crystal  symmetry  method  result
monoclinic TaV<sub>2</sub>Se<sub>6</sub>  C2/m, No. 12  ML-r2SCAN+rVV10  plasma energy ħω_p 1.45 eV
tetragonal CaCu<sub>2</sub>Al<sub>2</sub>  I4/mmm, No. 139  ML-r2SCAN, from the Fermi surface  direction-averaged plasma frequency 6.58 eV
orthorhombic Pd<sub>3</sub>Zn<sub>2</sub>Al  Cmmm, No. 65  ML-r2SCAN  plasma energy ħω_p 7.26 eV
PdCuTe6  Pna21  ML-r2SCAN+rVV10  plasma energy ħω_p 3.32 eV